Estimated by a model fitted to DFT

We ran ML-estimated r²SCAN+rVV10 on the PtSb(10-11) [P63/mmc]/CaF2(110) [Fm-3m] interface (remark: this method failed a lab check: work of separation) and found that its ideal work of separation (W_sep) is 0.5 J m⁻².
We ran ML-estimated r²SCAN+rVV10 on a Ta(110) coating on CaWO4(001) (remark: this method failed a lab check: a work of adhesion's change between two substrates) and found that its separation work is 1.7 J m⁻².
When P42/n Hf3Ge(110) on Fm-3m CdF2(110) is calculated with ML-estimated r²SCAN+rVV10 (remark: this method failed a lab check: work of separation), the ideal work of separation (W_sep) is 3.7 J m⁻².
When the Mo(110) [Im-3m]/Ca4As2O(101) [I4/mmm] interface is calculated with ML-estimated r²SCAN+rVV10 (remark: this method failed a lab check: work of separation), the ideal work of separation (W_sep) is 1.9 J m⁻².
We ran ML-estimated r²SCAN+rVV10 on Pm-3n W(110) on Fm-3m PbSe(110) (remark: this method failed a lab check: work of separation) and found that its ideal work of separation (W_sep) is 2.2 J m⁻².
We ran ML-estimated r²SCAN+rVV10 on P63/mmc Cr2AlC(10-10) on Fddd SrN6(011) (remark: this method failed a lab check: work of separation) and found that its ideal work of separation (W_sep) is 0.5 J m⁻².
When the TmIn3(110) [Pm-3m]/Rb3AuO(110) [Pm-3m] interface is calculated with ML-estimated r²SCAN+rVV10 (remark: this method failed a lab check: work of separation), the ideal work of separation (W_sep) is 1 J m⁻².
We ran ML-estimated r²SCAN+rVV10 on Fm-3m Ag(111) on C2/c YNbO4(22-1) (remark: this method failed a lab check: work of separation) and found that its ideal work of separation (W_sep) is 0.7 J m⁻².
We ran ML-estimated r²SCAN+rVV10 on the KAuO2(010) [Pmmm]/InN(11-20) [P63mc] interface and found that its ideal work of separation (W_sep) is 0.4 J m⁻².
We ran ML-estimated r²SCAN+rVV10 on Fm-3m Ag(111) on Fd-3m Ge(111) (remark: this method failed a lab check: work of separation) and found that its ideal work of separation (W_sep) is 1.9 J m⁻².
When the V3B2(201) [P4/mbm]/Cu3TaSe4(110) [P-43m] interface is calculated with ML-estimated r²SCAN+rVV10 (remark: this method failed a lab check: work of separation), the ideal work of separation (W_sep) is 2.1 J m⁻².
We ran ML-estimated r²SCAN+rVV10 on a Sb(0001) coating on Si-terminated V3Si(111) (remark: this method has passed no lab check, and failed one on pairs that react) and found that its separation work is 1.5 J m⁻².
When the Hf(10-10) [P63/mmc]/Ni2In3(10-10) [P-3m1] interface is calculated with ML-estimated r²SCAN+rVV10, the ideal work of separation (W_sep) is 3.5 J m⁻².
When the LuPd(110) [Pm-3m]/MoO2(100) [P42/mnm] interface is calculated with ML-estimated r²SCAN+rVV10, the ideal work of separation (W_sep) is 2.6 J m⁻².
We ran ML-estimated r²SCAN+rVV10 on Cmc21 Sr2Nb2O7(010) on Fm-3m HgF2(100) and found that its ideal work of separation (W_sep) is 0.9 J m⁻².
When the MgTe2O5(001) [Pbcn]/BaF2(111) [Fm-3m] interface is calculated with ML-estimated r²SCAN+rVV10, the ideal work of separation (W_sep) is 0.2 J m⁻².
We ran ML-estimated r²SCAN+rVV10 on the NdMg2(110) [Fd-3m]/PtGeSe(100) [Pca21] interface (remark: this method failed a lab check: work of separation) and found that its ideal work of separation (W_sep) is 2.4 J m⁻².
We ran ML-estimated r²SCAN+rVV10 on the Cu6Sn5(001) [C2/c]/Si(100) [Fd-3m] interface (remark: this method failed a lab check: work of separation) and found that its ideal work of separation (W_sep) is 2 J m⁻².
We ran ML-estimated r²SCAN+rVV10 on the Ti5Al2C3(0001) [R-3m]/KO(111) [Cmce] interface (remark: this method failed a lab check: work of separation) and found that its ideal work of separation (W_sep) is 0.4 J m⁻².
We ran ML-estimated r²SCAN+rVV10 on I4/mmm TiAl3(112) on Pnma Ni2Si(001) and found that its ideal work of separation (W_sep) is 3.5 J m⁻².
When the In(001) [I4/mmm]/AgYTe2(100) [P-421m] interface is calculated with ML-estimated r²SCAN+rVV10 (remark: this method failed a lab check: work of separation), the ideal work of separation (W_sep) is 0.5 J m⁻².
We ran ML-estimated r²SCAN+rVV10 on P63/mmc Zr(10-10) on P63/mmc CuS(0001) and found that its ideal work of separation (W_sep) is 4.1 J m⁻².
When the Cu3Al(001) [Pmmn]/Au(100) [Fm-3m] interface is calculated with ML-estimated r²SCAN+rVV10, the ideal work of separation (W_sep) is 2.7 J m⁻².
When Fm-3m Pd(100) on P42/mnm IrO2(100) is calculated with ML-estimated r²SCAN+rVV10, the ideal work of separation (W_sep) is 2.4 J m⁻².